Properties predicted by machine learning for possibly hypothetical materials (not first-principles results).

When ordered LiBr₀.₇₅Cl₀.₂₅ in Pmn2₁ is calculated with ML-DFT-HSE06, the estimated band gap is 6.35 eV. We ran ML-DFT-HSE06 on Cs₂Hg₂S₃ in Pnma and found that its estimated band gap is 2.92 eV. We ran ML-DFT-HSE06 on K₃Cu₂Br₂F₅ in I4/mmm and found that its estimated band gap is 1.79 eV. When Cs2SnAs2Se9 in P21 is calculated with ML-DFT-HSE06, the estimated band gap is 1.60 eV. We ran ML-DFT-HSE06 on ordered Cs₀.₅Rb₀.₅AsS₂ in C2 and found that its estimated band gap is 2.71 eV. We ran ML-DFT-HSE06 on Cs₁₂Rb₆Mn₃Fe₂Br₃₁ in Cm and found that its estimated band gap is 1.77 eV. When SnC₂F₄ in P1̄ is calculated with ML-DFT-HSE06, the estimated band gap is 4.68 eV. We ran ML-DFT-HSE06 on Na₄La₃YS₆O₂ in P1̄ and found that its estimated band gap is 3.68 eV.